crystal  symmetry  functional  result
GaGeLa8NiSb2  Imm2  ML-r²SCAN+rVV10  interband ε2 at 1.5 eV 20
GaP (110) (F-43m)/ZrO2 (101) (P42/nmc), coincidence cell 2  -  ML-r²SCAN+rVV10  closest atomic contact across the interface 1.9 angstrom